Machine-learning estimates, not calculations

Compound; Symmetry; Case; Theory; Remark; Result
beta-Si3N4; -; first-neighbour pair formed by interstitial C and the Hf_Si substitutional defect; ML-predicted HSE06; shallow levels aren't counted; +1/0 charge-state transition energy above the VBM 2.03 eV
Al2O3; C2/m; vacancy-mediated P diffusion, θ-phase, on O's site, paired with a vacancy of O, charge -1; ML-r2SCAN; -; hopping barrier for long-range diffusion 4.37 eV
4H-SiC; -; nearest-neighbour pair of interstitial Cu and one C atom in place of a host Si atom; surrogate HSE06; -; reaction energy gain for C_Si(0) + Cu_i(0) → C_Si–Cu_i(0) 1.55 eV
cubic Sc2O3; Ia-3; Zr in place of one Sc atom paired with interstitial N; ML-HSE06; -; binding energy (attraction positive) for Zr_Sc(+1) + N_i(+2) → Zr_Sc–N_i(+3) -0.45 eV
monoclinic ZrO2; P21/c; Ge_Zr substitution next to interstitial potassium; estimated HSE06; -; binding energy for Ge_Zr(0) + K_i(+1) → Ge_Zr–K_i(+1) 0.56 eV
zinc-blende InP; F-43m; molybdenum in place of one indium atom next to phosphorus on the indium site; surrogate HSE06; -; energy released by the reaction Mo_In(0) + P_In(0) → Mo_In–P_In(0) 0.59 eV
monoclinic HfO2; -; complex of substitutional Cd on the Hf sublattice and Ta substituting for Hf; ML-HSE06; -; binding energy of the 0 complex 0.41 eV
Cu2O; -; interstitial K in charge state +1, cuprite; ML-predicted r2SCAN; -; migration energy 0.23 eV
α-quartz SiO2; -; Mg on Si's site next to P on O's site; estimated HSE06; -; binding energy at E_F = the conduction band's bottom -1.34 eV
wurtzite ZnO; -; N_O-C_i pair; surrogate HSE06; shallow levels aren't counted; ε(+1/0) − E_V 2.37 eV
2H-WSe2; P63/mmc; complex of an extra Ni atom between lattice sites and the Mn-on-W substitution at nearest-neighbour separation; ML-predicted HSE06; -; association energy for Mn_W(-1) + Ni_i(0) → Mn_W–Ni_i(-1) 0.27 eV
CaF2; Fm-3m; As_Ca-K_i complex; ML-predicted HSE06; shallow levels aren't counted; E_C − ε(0/-2) 2.1 eV